{"formula": "La2Ti4O11", "sg": "P31c", "xc": "ML-r2SCAN+U", "remark": "without LO-TO splitting", "highest-frequency Γ mode without LO–TO splitting [cm⁻¹]": 817}
{"formula": "Bi2SrO4", "sg": "P-3m1", "xc": "ML-r2SCANh", "remark": "without LO-TO splitting", "highest-frequency Γ mode without LO–TO splitting [cm⁻¹]": 674}
{"formula": "Lu3NiAlS7", "sg": "P6_3", "xc": "ML-DFT (r2SCAN)", "remark": "without LO-TO splitting", "highest-frequency Γ mode without LO–TO splitting [cm⁻¹]": 480}
{"formula": "Ga8P7N", "sg": "P6_3/mmc", "xc": "ML-DFT (r2SCAN)", "remark": "without LO-TO splitting", "highest-frequency Γ mode without LO–TO splitting [cm⁻¹]": 516}
{"formula": "Mg3TeO8", "sg": "C2/m", "xc": "ML-r2SCAN+U", "remark": "without LO-TO splitting", "highest-frequency Γ mode without LO–TO splitting [cm⁻¹]": 828}
{"formula": "SrCoO2", "sg": "Pca2_1", "xc": "ML-r2SCANh", "remark": "without LO-TO splitting", "highest-frequency Γ mode without LO–TO splitting [cm⁻¹]": 644}
{"formula": "Ni3Fe8TeO18", "sg": "P3", "xc": "ML-r2SCAN+U", "remark": "without LO-TO splitting", "highest-frequency Γ mode without LO–TO splitting [cm⁻¹]": 692}
{"formula": "Cs2YBH8O8", "sg": "P2_1/c", "xc": "ML-r2SCAN+rVV10", "remark": "without LO-TO splitting", "highest-frequency Γ mode without LO–TO splitting [cm⁻¹]": 3719}
{"formula": "strontium cyanate", "sg": "R3c", "xc": "ML-DFT (r2SCAN)", "remark": "without LO-TO splitting", "highest-frequency Γ mode without LO–TO splitting [cm⁻¹]": 1581}
{"formula": "Y2Cu2O2PuSe", "sg": "P4mm", "xc": "ML-DFT (r2SCAN)", "remark": "without LO-TO splitting", "highest-frequency Γ mode without LO–TO splitting [cm⁻¹]": 435}
{"formula": "Cr3Fe3P8", "sg": "C2/c", "xc": "ML-DFT (r2SCAN)", "remark": "without LO-TO splitting", "highest-frequency Γ mode without LO–TO splitting [cm⁻¹]": 472}
{"formula": "Ag2HgSnSe4", "sg": "P1", "xc": "ML-r2SCAN+rVV10", "remark": "without LO-TO splitting", "highest-frequency Γ mode without LO–TO splitting [cm⁻¹]": 233}
{"formula": "Ga3Sc2IrO9", "sg": "Immm", "xc": "ML-DFT (r2SCAN)", "remark": "without LO-TO splitting", "highest-frequency Γ mode without LO–TO splitting [cm⁻¹]": 754}
{"formula": "Sc2WN4", "sg": "P-42m", "xc": "ML-DFT (r2SCAN)", "remark": "without LO-TO splitting", "highest-frequency Γ mode without LO–TO splitting [cm⁻¹]": 919}
{"formula": "Pb2AlS3F", "sg": "P4/nmm", "xc": "ML-DFT (r2SCAN)", "remark": "without LO-TO splitting", "highest-frequency Γ mode without LO–TO splitting [cm⁻¹]": 471}
{"formula": "Ba3TaNb3As2O18", "sg": "Pc", "xc": "ML-DFT (r2SCAN)", "remark": "without LO-TO splitting", "highest-frequency Γ mode without LO–TO splitting [cm⁻¹]": 929}